1. Mn4CrTeO10 (Aea2): ML-r2SCAN+U predicted E_g (direct) 0.75 eV